About these data: all values are estimated by a machine-learned model of the named method and are neither calculated nor measured. Some random noise has been added.

The entry for Ge containing the Hf interstitial attached to the SnV complex records the surrogate HSE06 incremental binding energy (separate cluster and interstitial minus the combined complex, all neutral) as 2.51 eV.
Based on surrogate r2SCAN, the best-site segregation energy (interface minus semiconductor interior) for the Ni interstitial at the boundary between Si(001) and a film of Sb (arsenic type) (remark: an idealized interface) is estimated at about -0.1 eV.
For an overlayer of Ni(111) on HfSiO4(100) (zircon structure) with Cr at a dose of 6.4e14 cm^-2 at the buried interface (remark: not checked against measurements), the surrogate r2SCAN separation energy per unit area (after relaxation, impurity kept on the side that minimizes the energy) is 0.76 J/m2.
Surrogate r2SCAN segregation energy per atom (most stable interface position minus a position inside the semiconductor) for the B_Si substitutional defect at the SiGe3(001) face beneath a layer of amorphous Tm0.7Al0.3O0.91N0.39 (remark: an idealized interface; a learned potential made the glass): about -0.52 eV.
Note on an extra H atom between lattice sites in the first coordination shell of an extra Hf atom between lattice sites in Si: neutral-pair binding energy (positive when the pair is more stable than its separate neutral parts) with surrogate HSE06 is 1.50 eV.
Checked the surrogate HSE06 binding energy (separated minus paired, all defects neutral) for the Ca-on-Si substitution and one Nb atom in place of a host Si atom side by side in silicon and got 3.5 eV.
[surrogate r2SCAN] The interface segregation energy for the F_i defect at the buried interface of LaPd3 (relaxed from COD 1523422)-covered Si(001) (remark: an idealized interface) is -2.1 eV.
The relaxed film-substrate work of separation obtained with surrogate r2SCAN for the Pd(111)/VB(111) (CrB structure) junction incorporating 0.19 ML of Zr (remark: not checked against measurements) is 3.13 J/m2.
